ML-HSE06 with spin–orbit coupling predicts that the Zn₀.₁₈₇₅Cd₀.₈₁₂₅Se/GaAs₀.₀₆₂₅Sb₀.₉₃₇₅ heterojunction, strained to In₀.₇₅Al₀.₂₅As (001) (remark: this method failed a lab check) has a valence band offset ΔEv (positive if lower in GaAs₀.₀₆₂₅Sb₀.₉₃₇₅) of -1.49 eV.
ML-r²SCAN+rVV10 predicts that non-crystalline Te₀.₃₇Ge₀.₂₇Sb₀.₁₈Se₀.₁₈ (remark: a learned potential made the glass) has a mass per unit volume of 5.44 g/cm^3.
ML-r²SCAN, quasi-harmonic to first order predicts that V₁₂CrSi₂Ge (No. 125) has an αV/3 at 300 K (r2SCAN) of 7.8 ppm/K.
ML-r²SCAN predicts that the Ti₃Au/Cd₂SeTe(110) contact has an interface energy of 0.35 J m-2.
ML-r²SCAN+rVV10 with HSE06 band edges predicts that cubic ZrRh₃(110) on a tetragonal YPO₄(100) substrate (remark: this method failed a lab check) has a Schottky barrier to the conduction band of 3.25 eV.
ML-r²SCAN gives Sc3Si3Ru10B4 (Amm2) an estimated energy gap of 0.00 eV.
ML-r²SCAN gives the (131) face of Ti₂PaCu₆ (No. 21) a H adsorption energy (r2SCAN) of -0.89 eV.
ML-r²SCAN+rVV10 with HSE06 band edges predicts that monolayer BiOBr on Pd(110) (remark: this method failed a lab check) has a Schottky barrier to the conduction band of -0.22 eV.